These calculated values have been blurred a little, so none is exact

approximate HSE06 predicts that one Al atom in place of a host Hf atom adjacent to Nb at a site normally held by Hf in monoclinic HfO2 in P21/c has a +1/0 level, VBM-referenced of 0.65 eV.

approximate HSE06 predicts that Se in place of one Si atom in diamond cubic Si has a ε(+1/0) above the valence band maximum of 1.05 eV.

approximate HSE06 gives C on O's site next to Y on Al's site in alpha-Al2O3 in R-3c (remark: the host may rearrange around C_O–Y_Al(+2)) a E(+3/+2) − E_VBM of 2.57 eV.

approximate HSE06 predicts that Sr on Hf's site next to Y on Zr's site in HfZrO4 in Pc (an ordered alloy) (remark: the host may rearrange around Sr_Hf–Y_Zr(+1); the host may rearrange around Sr_Hf–Y_Zr(0)) has a transition level for +1/0 relative to the VBM of 1.16 eV.

approximate HSE06 predicts that the C_Si substitutional defect paired with the C-on-Si substitution at nearest-neighbour distance in 4H-SiC in P63mc has an energy of the +2/+1 transition above the valence band top of -0.08 eV.

approximate HSE06 gives the V_Ga-V_O pair in β-Ga2O3 (remark: v_Ga–v_O can rearrange into a lower defect) a transition level for 0/-1 relative to the VBM of 1.74 eV.

approximate HSE06 predicts that Al on B's site next to N on B's site in h-BN in P63/mmc has a transition level above valence band (+1/0) of 2.4 eV.

approximate HSE06 gives a complex of B at a Ga site and Cu substituting for Ga in zinc-blende GaAs a transition level above valence band (0/-1) of -0.18 eV.

approximate HSE06 predicts that the Sc_Mg-Sc_Mg pair in rock-salt MgO has a (+2/+1) level measured from the valence band maximum of 5.09 eV.